Q: What does ML-r2SCAN give for Ca$_{12}$Co$_{12}$B$_{2}$C$_{6}$Se$_{3}$ [P4/nmm]?
A: The DOS at E$_{F}$ is 0.270 per eV per atom.

Task: estimate the ML-r2SCAN result for Hf$_{6}$Rh$_{7}$Ge$_{16}$ [Fm$\bar{3}$m].
Answer: unscreened Drude plasma energy 2.24 eV

Task: estimate the ML-r2SCAN+rVV10 result for LaInSeS2 [Pnma].
Answer: mean atomic volume 23.2 Å³ per atom

Task: estimate the ML-r2SCAN result for NpRh$_{2}$Pd$_{2}$ [I4/mmm].
Answer: R at λ = 650 nm 62.4 %